| compound | symmetry | method | bulk modulus [GPa] |
|---|---|---|---|
| HgZnTe2 | P-4m2, tetragonal | ML-DFT (r2SCAN) | 45.0 |
| Hf3Nb3N | Fd-3m, cubic | ML-DFT (r2SCAN) | 163 |
| Ac2C2N | I41/amd, tetragonal | ML-r²SCAN+rVV10 | 91 |
| LaYN2 | P4/nmm, tetragonal | ML-DFT (r2SCAN) | 132 |
| HfTa2C2 | R-3m, rhombohedral | ML-DFT (r2SCAN) | 263 |
| CsTi2OTe2 | P-62m, hexagonal | ML-r²SCAN+rVV10 | 36.9 |
| MgHfMn2 | P4/mmm | ML-DFT (r2SCAN) | 65 |
| TaAl6 | Cmcm, orthorhombic | ML-DFT (r2SCAN) | 109 |
| MnGaRhO6 | P42nm | ML-r²SCAN+U | 233 |
| Hf2Mg3Ga3Cu3Pt2 | Cmmm, orthorhombic | ML-DFT (r2SCAN) | 120 |
| RaCa3Nd6O13 | P21, monoclinic | ML-DFT (LDA) | 123 |
| Ca4BiPO | P1, triclinic | ML-DFT (r2SCAN) | 48.8 |